crystal	theory	remark	electron barrier [eV]
monolayer WS2 on Os(10-10)	ML-r2SCAN+rVV10 with HSE06 band edges	this method failed a lab check	0.86
ML InSe in contact with Rh(100)	ML-r2SCAN+rVV10 with HSE06 band edges	this method failed a lab check	0.70
ML ZrS₃ in contact with TaC(100)	ML-r2SCAN+rVV10 with HSE06 band edges	this method failed a lab check	0.01
ML WS₂ in contact with Ag(100)	ML-r2SCAN+rVV10 with HSE06 band edges	this method failed a lab check	0.49
ML PbI₂ in contact with Pt(110)	ML-r2SCAN+rVV10 with HSE06 band edges	this method failed a lab check	0.70
ML α-In₂Se₃ (tetrahedral In down) in contact with Sb(0001)	ML-r2SCAN+rVV10 with HSE06 band edges	this method failed a lab check	0.42
ML PdSe₂ in contact with Os(10-10)	ML-r2SCAN+rVV10 with HSE06 band edges	this method failed a lab check	1.18
monolayer MoTe2 on Hf(10-10)	ML-r2SCAN+rVV10 with HSE06 band edges	this method failed a lab check	0.73
ML ZrS₃ in contact with Pd(110)	ML-r2SCAN+rVV10 with HSE06 band edges	this method failed a lab check	0.47
ML SnO in contact with NbC(100)	ML-r2SCAN+rVV10 with HSE06 band edges	this method failed a lab check	1.34
ML MoSi₂N₄ in contact with Pt₃Sn(111)	ML-r2SCAN+rVV10 with HSE06 band edges	this method failed a lab check	0.95
monolayer BiOCl on Rh(100)	ML-r2SCAN+rVV10 with HSE06 band edges	this method failed a lab check	-0.17
ML phosphorene in contact with VN(100)	ML-r2SCAN+rVV10 with HSE06 band edges	this method failed a lab check	0.21
ML BiOCl in contact with ZrSiTe	ML-r2SCAN+rVV10 with HSE06 band edges	this method failed a lab check	0.21
ML Bi₂Te₃ in contact with Ag(110)	ML-r2SCAN+rVV10 with HSE06 band edges	this method failed a lab check	-0.84
ML WSe₂ in contact with Ti(10-11)	ML-r2SCAN+rVV10 with HSE06 band edges	this method failed a lab check	0.78